ML estimates for real and hypothetical materials (not simulated directly).

| Formula | Symmetry | System | Theory | Remark | Result |
|---|---|---|---|---|---|
| CaS(100)/AlN(112̄0) | - | - | ML-r2SCAN+rVV10 | this method failed a lab check | work of interfacial separation 0.9 J/m2 |
| monoclinic NaCuPtO₄ | C2/m | (100) surface | ML-r2SCAN meta-GGA | - | surface energy per unit area 0.5 J/m2 |
| trigonal ordered TaTe₀.₂₅S₁.₇₅ | P3m1 | (011̄1) surface | ML-r2SCAN+rVV10 | - | work function φ 5.3 eV |
| monoclinic C₈H₁₆N₆NiO₄ | P2₁/c | - | ML-r2SCAN+rVV10 | - | conduction-band effective mass 11 m_0 |
| rhombohedral Ba₂NiC₆O₆N₆ | R3̄ | (0001) surface, from the bulk band edges | ML-HSE06 hybrid DFT | - | ionisation energy 6.1 eV |
| largely disordered Zr3Ni on amorphous HfO2 | - | - | ML-r2SCAN meta-GGA | a learned potential made the glass | rigid work of separation 3.9 J/m2 |
| monoclinic Cu₂As₂O₇ | C2/m | (110) surface | ML-r2SCAN meta-GGA | - | ionisation energy 7.3 eV |
| melt-quenched amorphous Se–S (59 at.% Se and 41 at.% S) | - | - | ML-r2SCAN meta-GGA | a learned potential made the glass | low-frequency dielectric constant 6.4 |
| rhombohedral HfSr₂Pd₉ | R3̄m | - | ML-r2SCAN meta-GGA | - | free-carrier plasma frequency 2.9 eV |
| melt-quenched amorphous Ta₀.₆₈Ti₀.₁₇Zr₀.₁₅Ox | - | - | ML-r2SCAN+rVV10 | a learned potential made the glass | material density 6.8 g cm⁻³ |
| Cmcm NiB(010) on P-3m1 CaMg2As2(10-11) | - | - | ML-r2SCAN+rVV10 | this method failed a lab check | work of interfacial separation 1.2 J/m2 |
| triclinic La₆Tl₂Cu₂Ge₂Te₁₄S₃ | P1̄ | - | ML-r2SCAN+rVV10 | without LO-TO splitting | highest Γ-point phonon frequency 328 cm-1 |